## tetragonal ScSnMoO₆ (space group #102)
ML-r2SCAN+U results
hole effective mass in the ab plane: 6.5 m_e

## orthorhombic CaLaPdIr (space group #38)
ML-r2SCAN meta-GGA results
Fermi-level density of states g(EF) in the presence of SOC: 0.189 per eV per atom

## monoclinic Sn₂VF₈ (space group #12)
ML-r2SCAN+U results
valence-band separation Ev1 − Ev2 within the VBM spin channel: 0.340 eV

## Mo₃Ga(111) grown on NbRh₃(100), lattice match 2
ML-r2SCAN+rVV10 results
contact potential across the interface: -0.65 eV

## CsK2RbCdP2 (space group R-3m)
ML-r2SCAN+rVV10 results
cohesive energy: 2.15 eV/atom

## monoclinic LaB₃O₆ (space group #5)
ML-r2SCAN meta-GGA results
centroid of the phonon DOS: 601 cm-1

## orthorhombic ZnNiSnS₃O (space group #74), at 300 K
ML-r2SCAN+U results
lattice thermal conductivity including grain-boundary scattering (100 nm grains): 4.4 W/(m·K)

## BeHgCd2Te4 (space group I-42m)
ML-r2SCAN+rVV10 and r2SCAN results
(e31,f²/ε)_max: 0.11 GPa

## Pt2Au4Ga (space group Cmmm)
ML-r2SCAN meta-GGA results
ωp,max: 6.45 eV

## monoclinic TiW₂O₇ (space group #4), at 300 K
ML-r2SCAN meta-GGA results
Wigner coherence term as a percentage of total κL: 5.4

## orthorhombic CaAu₂Sn (space group #63)
ML-r2SCAN meta-GGA results
E_coh (SOC): 3.69 eV/atom

## rhombohedral Co₃In₂Se₂ (space group #166)
ML-r2SCAN meta-GGA results
ε2 at 2 eV excluding the intraband (Drude) term: 16.3

## hexagonal LaSc₂In₆ (space group #191)
ML-r2SCAN meta-GGA results
R(633 nm): 59.4 %

## Ce2Al5F2 (space group Cmmm)
ML-r2SCAN+U results
magnetisation μ0M: 0.043 T

## triclinic BaBi₂(P₂O₇)₂ (space group #2), at 300 K
ML-r2SCAN+U results
lattice thermal conductivity including grain-boundary scattering (100 nm grains): 1.08 W/(m·K)

## orthorhombic BaNiV₂O₇ (space group #62)
ML-r2SCAN meta-GGA results
phonon contribution to the Helmholtz free energy (T = 200 K): 57.9 meV atom⁻¹